| Formula | Space group | Case | Method | Remark | Result |
|---|---|---|---|---|---|
| Pd(001) on La2O3(0001) (A-type sesquioxide structure) | - | - | ML-r2SCAN+rVV10 with HSE06 band edges | - | electron barrier 2.79 eV |
| rhombohedral MgFeSi(PO4)3 | R3c | - | ML-r2SCAN+U | - | shear modulus 60 GPa |
| tetragonal ThMgZnFe$_{4}$Ni$_{4}$B | I4/mmm, #139 | - | ML-r2SCAN meta-GGA | - | shear modulus 55 GPa |
| orthorhombic Sr$_{4}$RhTaO$_{8}$ | Cmmm, #65 | - | ML-r2SCAN meta-GGA | - | static dielectric constant 18.1 |
| β-(Al$_{x}$Ga$_{1-x}$)$_{2}$O$_{3}$ (x = 0.625)/β-Al$_{x}$In$_{1-x}$GaO$_{3}$ (x = 0.75) heterojunction, (001) orientation, at the in-plane lattice constant of β-Ga$_{2}$O$_{3}$ | - | - | an ML model of a dielectric-dependent hybrid with spin–orbit coupling | this method failed a lab check | hole barrier from the first layer into the second -0.15 eV |
| InAs/In0.375Al0.625As0.5Sb0.5 on InP(001) | - | - | ML-HSE06 with spin–orbit coupling | this method failed a lab check | electron barrier from the first layer into the second 1.13 eV |
| NaSbO$_{3}$/SrSnO$_{3}$ heterojunction, (001) orientation, at the in-plane lattice constant of LSAT | - | - | an ML model of a dielectric-dependent hybrid with spin–orbit coupling | this method failed a lab check | electron barrier from the first layer into the second 1.38 eV |
| Mn3SnGe2 | P6/mmm | - | ML-DFT (PBEsol) | - | resistivity at 300 K 40.8 μΩ cm |
| monoclinic BeLaFeVO$_{6}$ | Pc, #7 | neutral Va$_\text{O}$, under oxygen-rich conditions | ML-r2SCAN+U | - | formation energy 4.08 eV |
| Zr3CO8 | I-42m | - | ML-PBE0 | - | static dielectric constant 23.2 |
| monoclinic La$_{3}$Pt$_{2}$Ir$_{3}$ | C2/m, #12 | neutral v$_\text{Pt}$, under platinum-rich conditions | ML-r2SCAN meta-GGA | - | formation energy 2.04 eV |
| cubic Cd$_{3}$Sn$_{6}$N$_{10}$ | Fd$\bar{3}$m, #227 | P$_\text{N}$ | ML-DD-RSH-CAM | further charges may be stable | transition level above valence band (+1/0) 0.78 eV |
| (001)-oriented monoclinic AgTl(SeO$_{4}$)$_{2}$ surface | C2/m, #12 | - | ML-r2SCAN meta-GGA | - | ionization potential 6.32 eV |
| Hf2(CN2)N2 | P-3m1 | Cr on Hf's site | ML-r2SCAN with HSE06 band edges | further charges may be stable | transition level above valence band (0/-1) 1.53 eV |
| Hf in Ag at 650 K | - | - | ML-r2SCAN meta-GGA | - | free energy of segregation to grain boundaries -0.09 eV |
| monoclinic SrMnGaF$_{7}$ | C2/c, #15 | - | ML-r2SCAN+U | - | formation energy -3.36 eV per atom |
| (112)-oriented orthorhombic Sr$_{3}$Y$_{4}$Hf$_{9}$Si$_{16}$N$_{34}$ surface | Pmmm, #47 | - | ML-r2SCAN meta-GGA | - | surface energy 1.61 J/m² |
| hexagonal RbYO$_{2}$ | P6$_{3}$/mmc, #194 | - | ML-r2SCANh | without LO-TO splitting | highest zone-center phonon frequency 514 cm⁻¹ |
| monoclinic Ba$_{5}$TiAlSiP$_{7}$ | Pc, #7 | - | ML-r2SCAN meta-GGA | without LO-TO splitting | highest zone-center phonon frequency 485 cm⁻¹ |
| Mg on 3C-SiC(001) | - | - | ML-r2SCAN meta-GGA | - | interface energy 1.66 J/m² |
| In3TlSb2As2 | Pm | - | ML-r2SCAN+rVV10 | - | formation energy -0.16 eV per atom |
| (21$\bar{3}$0)-oriented hexagonal Gd$_{2}$Tl surface | P6$_{3}$/mmc, #194 | - | ML-r2SCAN meta-GGA | - | work function 3.36 eV |
| (10$\bar{1}$)-oriented triclinic YAs$_{2}$P surface | P$\bar{1}$, #2 | - | ML-r2SCAN+rVV10 | - | work function 4.76 eV |
| triclinic GdBiCu$_{2}$O$_{2}$S$_{2}$ | P$\bar{1}$, #2 | - | ML-r2SCAN meta-GGA | without LO-TO splitting | highest zone-center phonon frequency 518 cm⁻¹ |